Estimates, from a fitted model

For each compound: ML-estimated band gap [eV]; ML-estimated coefficient of linear thermal expansion [ppm/°C]; ML-estimated Young's modulus E [gigapascals]
Ba2AsSbS5 1.95, 16.3, 42.0
Zn0.05Cd0.95S2 2.35, 11.3, 66
Ba2Cu3Se5Tl 0.78, 18.2, 50
CeErRh2S6 0.78, 10.5, 115
Rb3GeH7 3.69, 32.8, 20.2
AgBiFeSe3 0.49, 14.8, 46.4
Dy6BeSi2Se14 2.02, 11.4, 77
Al2Re4O11 0.67, 5.2, 303
S0.1Te1.9Br2O3F4 2.72, 26.9, 18.6
NdScSe3 1.24, 12.7, 83
Ag3As0.91Sb0.09S3 (No. 161) 2.06, 17.6, 19.4
Ge0.95Pb0.05O2 (No. 154) 4.57, 8.5, 65
Rb2V0.3Fe0.7CuS4 1.13, 22.3, 30.5
Ho2TiS5 1.11, 13.9, 114
B0.8Sb0.2 2.32, 5.1, 306
TbI2.85Br0.15 3.20, 25.1, 21.5
Cd0.88Hg0.12Se 1.24, 3.6, 43.2
Sn(LiSe)3 1.89, 20.9, 41.8
ordered GaGe0.5Sn0.5Se3 1.74, 10.5, 42.1
Al5AgS8 3.33, 9.1, 62
Sn0.98Hg0.02O2 3.77, 3.9, 254
Ba0.85Ca0.15Fe2As2 0.25, 14.3, 96
Ba2NF 1.93, 16.6, 60
As2Se2O9 4.41, 13.3, 79
CuGa0.9In0.1Te2 1.26, 9.6, 63
Ho3PrTe6 0.74, 13.4, 64
Li3Y3GeO8 5.71, 11.8, 157
Zn0.81Co0.19O 3.25, 6.1, 113
In0.32Ga0.68As 1.00, 6.2, 95
Mo0.5W0.5S1.44Se0.56 1.84, 7.7, 98
K3Tb3Na4Se8 2.46, 21.2, 42.1
MoS0.1O1.9 1.32, 6.4, 225